ML estimates for possibly hypothetical materials

ML-r2SCAN+U run on Hf1 Mn2 O6 Zr1 (R3), at a temperature of 300 K finished: percentage contribution of four-phonon processes to the scattering of heat-carrying phonons = 7.4